In place of calculations or measurements, all entries below give a machine-learned model's estimate of what the named method would yield. Some random noise has been added.

ML-estimated r²SCAN puts the work of separation (relaxed, with the impurity staying on whichever surface gives the lower energy) for a layer of Ru(0001) on a substrate of B-terminated aluminium diboride-structured VB₂(0001) with Zr at 13.0 atoms per nm² sandwiched between them (remark: not checked against measurements) at 4.5 J/m^2.
The short answer is that the ML-estimated r²SCAN+rVV10 relaxed work of separation for Cr(110) on FeB-structured TiB(210) with Al at 12.8 atoms per nm² trapped beneath the film (remark: this method has passed no lab check, and failed one on pairs that react) is 3.1 J/m^2.
The relaxed adhesion energy (work per area to split the interface, minimized over which surface keeps the impurity) obtained with ML-estimated r²SCAN for rock salt-structured ZrN(110) covered first with 10.1 atoms of F per square nanometre and then with Sn(100) (remark: not checked against measurements) is 0.00 J/m^2.
The entry for Ta-terminated 211 MAX-structured Ta₂AlC(0001) coated with Ag(001), with 1.18 ML of C at the boundary (remark: not checked against measurements) records the ML-estimated r²SCAN relaxed interfacial work of separation as 1.50 J/m^2.
ML-estimated r²SCAN predicts the work of separation for the TiAl(101)-on-HfO₂(001) (tetragonal zirconia type) interface carrying 5.2 atoms of Mn per square nanometre (remark: not checked against measurements) to be 1.53 J/m^2.
Based on ML-estimated r²SCAN, the work of adhesion (energy per area to part the interface into relaxed surfaces, leaving the impurity where the energy is lower) for Au(001) on V-terminated aluminium diboride-structured VB₂(0001) with Al at a dose of 6.5e14 cm^-2 where the two meet (remark: not checked against measurements) is estimated at 3.44 J/m^2.
ML-estimated r²SCAN+rVV10 puts the work of separation after relaxation for the TiAl(101)/HfO₂(101) (tetragonal zirconia type) interface after the addition of F at an areal density of 6.7 nm^-2 (remark: this method failed a lab check: a work of adhesion's change between two substrates) at 0.9 J/m^2.
For the relaxed work of separation (impurity left on the energetically preferred surface) of the Ru(0001)/fluorite-structured CdF₂(111) interface after the addition of 8.0e14 atoms/cm² of Al (remark: not checked against measurements), ML-estimated r²SCAN yields about 1.66 J/m^2.
